Estimated by a model fitted to DFT

Fd-3m ZnRh2O4(111) on P4/mbm RbAlF4(100) was studied in ML-predicted r2SCAN+rVV10, where its ideal work of separation equals 1.02 J m⁻².

a film of K (110) on MgWO4 (010) (wolframite structure) was studied in ML-predicted r2SCAN+rVV10 (remark: this method failed a lab check: a work of adhesion's change between two substrates), where its ideal work of separation equals 0.56 J m⁻².

Pmmn RuB2(001) on Fm-3m Pd(111) was studied in ML-predicted r2SCAN+rVV10, where its ideal work of separation equals 4.36 J m⁻².

KNbO3 (010) with a Sr2SnS4 (010) overlayer was studied in ML-predicted r2SCAN+rVV10, where its ideal work of separation equals 0.98 J m⁻².